Machine-learning estimates, not calculations

* Bi<sub>2</sub>Ir<sub>2</sub>O<sub>7</sub>(110) deposited on ZrS(001): surrogate r2SCAN+rVV10 work of separation (WoS) 1.9 J/m2
* CoSi<sub>2</sub>(110) deposited on Rb<sub>2</sub>HgO<sub>2</sub>(101): surrogate r2SCAN+rVV10 (remark: this method failed a lab check: work of separation) work of separation (WoS) 0.44 J/m2
* P63/mmc Tl(0001) on F-43m CdTe(111)B: surrogate r2SCAN+rVV10 (remark: this method failed a lab check: work of separation) work of separation (WoS) 0.65 J/m2
* TiGe<sub>2</sub>(111) deposited on Pd(111): surrogate r2SCAN+rVV10 work of separation (WoS) 3.34 J/m2